Machine-learning estimates for materials that may not exist (not first-principles results).

amorphous Hf44Y34Al22 oxynitride with 29% N / ML-r2SCAN+rVV10 (remark: a learned potential made the glass) / material density: 6.96 g cm⁻³
a-As42Ge21Sn20Te17 / ML-r2SCAN+rVV10 (remark: a learned potential made the glass) / material density: 5.56 g cm⁻³